Machine-learning estimates for known or invented materials (not first-principles results).

ErNIn (P-62m, #189) by ML-r²SCAN -> shear modulus G 56 GPa
Hf2Si/AlGaN2 (0001) contact by ML-r²SCAN -> interfacial energy per unit area (γ_int) -0.6 J/m²
FrCsAgRhF9 (P-1, #2), (121) slab by ML-r²SCAN -> surface energy γ 0.1 J/m²
MoSi2 (110)/ML MoSSe (S side down) junction by ML-r2SCAN+rVV10 with HSE06 band edges (remark: this method failed a lab check) -> n-type Schottky barrier 0.4 eV
amorphous 69.3WO3–26.1In2O3–4.6Ga2O3 (mol%) by ML-r2SCAN+rVV10 (remark: a learned potential made the glass) -> elastic modulus (E) 55 GPa
NaSb (P2_1/c, #14), substitutional Sr on the Na site by ML-r2SCAN+rVV10 with HSE06 band edges (remark: further charges may be stable) -> (+/0) CTL above the VBM 1.0 eV
CuAl3S2Se2 (P-3m1, #164) by ML-HSE -> estimated energy gap 2.1 eV
Ba2BeZn3P4 (P-3m1, #164), (01-12) slab by an ML model of the study of adsorption in HSE06+D4 (starting from r2SCAN's structures) -> CO adsorption energy (HSE06+D4) -0.7 eV
C18H12Ti2NiO4 (C2/m, #12) by ML-r2SCAN+rVV10 -> CBM effective mass 6 m_0
NaSr4LiI2O12 (P-1) by ML-r²SCAN -> CBM effective mass 0.7 m_0
CsB3Se5 (P2_12_12_1, #19) by ML-r2SCAN+rVV10 -> hole effective mass 2.9 m_0
Cu2AlCrO4 (P4_1, #76) by ML-r²SCAN -> ε∞ 6.1
LaYPd2Ca2 (P-3m1, #164), neutral La vacancy, at the La-rich extreme by ML-r²SCAN -> formation energy 1.5 eV
LaSb3O9 (P2_1/m, #11), La–Sb exchange defect, charge: 0 by ML-r²SCAN -> site-exchange energy for two neighboring atoms 4.2 eV
amorphous Sr0.69Zr0.31O0.669N0.428 by ML-r²SCAN (remark: a learned potential made the glass) -> static k value 17
two-layer HfSiTe by ML-r2SCAN+rVV10 (remark: this method failed a lab check) -> work of adhesion 0.44 J/m²
junction between Al0.125Ga0.875As0.125Sb0.875 and In0.375Al0.625P0.25Sb0.75, strained to In0.75Ga0.25As (001) by ML-HSE06 + SOC (remark: this method failed a lab check) -> barrier height for holes going from Al0.125Ga0.875As0.125Sb0.875 to In0.375Al0.625P0.25Sb0.75 0.3 eV
Al2Te2S (Imm2, #44), (130) slab by ML-r2SCAN+rVV10 -> VBM depth below vacuum 6.1 eV
Si3N4 (10-10) (P6_3/m)/ZrSe3 (001) (P2_1/m) stack by ML-r2SCAN+rVV10 with HSE06 band edges -> barrier height for holes going from Si3N4 to ZrSe3 -0.6 eV
SnS (tin(II) sulfide) (Cmcm, #63), Na in an interstitial position by an ML model of the study of a defect (r2SCAN+rVV10, against HSE06's band edges) (remark: further charges may be stable) -> defect formation enthalpy at mid-gap EF under the growth conditions most favourable to the defect 1.3 eV
P-43m Cu3VS4(110) on Aea2 Si2CN4(100) by ML-r2SCAN+rVV10 with HSE06 band edges -> barrier height for holes going from Cu3VS4 to Si2CN4 1.5 eV
ZnS (10-10) (P6_3mc) [4H polytype] covered by NbSe2 (0001) (P6_3/mmc) by ML-r2SCAN+rVV10 (remark: this method failed a lab check) -> interfacial work of separation 0.3 J/m²
CuMg(SeS4)2 (P2_1/c, #14), (100) slab by ML-r²SCAN -> surface energy γ 0.1 J/m²
RbCaAs (P4/nmm, #129), (106) slab by ML-r2SCAN+rVV10 -> surface energy γ 0.5 J/m²